Machine-learning estimates, not calculations

{"formula": "wurtzite aluminum nitride", "case": "La replacing Al complexed with interstitial Ni", "xc": "surrogate hybrid DFT (HSE06)", "complex binding energy (La_Al^{0} + Ni_i^{0} ⇌ (La_Al–Ni_i)^{0}, positive if bound) [eV]": 0.33}
{"formula": "β-silicon nitride", "case": "Al replacing Si complexed with Cd replacing Si", "xc": "surrogate hybrid DFT (HSE06)", "complex binding energy (Fermi level in the middle of the gap, positive if bound) [eV]": -1.27}
{"formula": "diamond-cubic germanium", "case": "substitutional Ni impurity complexed with a substitutional Zn impurity", "xc": "ML-predicted hybrid DFT (HSE06)", "complex binding energy (Ni_Ge^{0} + Zn_Ge^{-2} ⇌ (Ni_Ge–Zn_Ge)^{-2}, positive if bound) [eV]": 0.25}
{"formula": "baddeleyite-type hafnium oxide", "case": "C replacing O complexed with Cd replacing Hf", "xc": "ML-estimated hybrid DFT (HSE06)", "complex binding energy (C_O^{+3} + Cd_Hf^{-2} ⇌ (C_O–Cd_Hf)^{+1}, positive if bound) [eV]": 2.53}
{"formula": "hexagonal boron nitride", "case": "Al replacing B complexed with F replacing N", "xc": "ML-predicted hybrid DFT (HSE06)", "complex binding energy (neutral defects, positive if bound) [eV]": 2.58}
{"formula": "quartz (silica)", "sg": "P3221", "case": "Sc replacing Si complexed with the Si vacancy", "xc": "ML-estimated hybrid DFT (HSE06)", "complex binding energy (Sc_Si^{-1} + V_Si^{-4} ⇌ (Sc_Si–V_Si)^{-5}, positive if bound) [eV]": -1.42}
{"formula": "alpha-gallium nitride", "case": "F replacing N complexed with interstitial Ga", "xc": "ML-hybrid DFT (HSE06)", "complex binding energy (Fermi level at the conduction band minimum, positive if bound) [eV]": 2.03}
{"formula": "silicon-I", "case": "interstitial H complexed with interstitial Mn", "xc": "estimated hybrid DFT (HSE06)", "complex binding energy (neutral defects, positive if bound) [eV]": 2.22}
{"formula": "HZO", "sg": "Pc", "case": "La replacing Hf complexed with Si replacing Zr, ordered alloy", "xc": "estimated hybrid DFT (HSE06)", "complex binding energy (La_Hf^{-1} + Si_Zr^{0} ⇌ (La_Hf–Si_Zr)^{-1}, positive if bound) [eV]": 0.63}
{"formula": "4H-silicon carbide", "case": "vanadium replacing Si complexed with W replacing C", "xc": "ML-predicted hybrid DFT (HSE06)", "complex binding energy (neutral defects, positive if bound) [eV]": 2.12}
{"formula": "zinc-blende ZnSe", "case": "Ge replacing Zn complexed with Mg replacing Zn", "xc": "ML-predicted hybrid DFT (HSE06)", "complex binding energy (neutral defects, positive if bound) [eV]": 0.16}
{"formula": "baddeleyite (zirconia)", "case": "Na replacing Zr complexed with Si replacing Zr", "xc": "ML-predicted hybrid DFT (HSE06)", "complex binding energy (Na_Zr^{-1} + Si_Zr^{+1} ⇌ (Na_Zr–Si_Zr)^{0}, positive if bound) [eV]": 1.32}
{"formula": "zinc-blende ZnS", "case": "Ge replacing Zn complexed with Sc replacing Zn", "xc": "surrogate hybrid DFT (HSE06)", "complex binding energy (Fermi level at the valence band maximum, positive if bound) [eV]": -0.7}
{"formula": "wurtzite ZnO", "sg": "P63mc", "case": "Li on Zn's site next to P on Zn's site", "xc": "ML-estimated hybrid DFT (HSE06)", "complex binding energy (Fermi level at the conduction band minimum, positive if bound) [eV]": 0.74}
{"formula": "tetragonal rutile tin dioxide", "case": "Re replacing Sn complexed with the O vacancy", "xc": "ML-hybrid DFT (HSE06)", "complex binding energy (Re_Sn^{+2} + V_O^{+2} ⇌ (Re_Sn–V_O)^{+4}, positive if bound) [eV]": -1.31}
{"formula": "beta-Ga2O3", "sg": "C2/m", "case": "Be on Ga's site next to Mo on Ga's site", "xc": "estimated hybrid DFT (HSE06)", "complex binding energy (Be_Ga^{-1} + Mo_Ga^{+1} ⇌ (Be_Ga–Mo_Ga)^{0}, positive if bound) [eV]": 0.55}